Q: What does ML-HSE give for FeO₂ (space group C2/m)?
A: The optical dielectric constant is 6.8.